{"compound": "SnOF2", "space_group": "C2/m", "method": "ML-HSE06", "predicted band gap [eV]": 4.27}
{"compound": "C10H8F3NO3Se", "space_group": "P21", "method": "ML-HSE06", "predicted band gap [eV]": 4.63}
{"compound": "YMnBiTeS₃", "space_group": "Cmc2₁, orthorhombic", "method": "ML-HSE06", "predicted band gap [eV]": 1.81}
{"compound": "WGa₇Bi₇Sr₁₆BaO₄₈", "space_group": "P1̄, triclinic", "method": "ML-HSE06", "predicted band gap [eV]": 2.02}